ML estimates (not simulated directly).

ML-DFT (r2SCAN) predicts that BaMgPtZn (F$\bar{4}$3m) has a reflectance (633 nm) of 62.1 %.
ML-r2SCAN+rVV10 predicts that HfCdBi$_4$ (I422) has a reflectance (633 nm) of 62.0 %.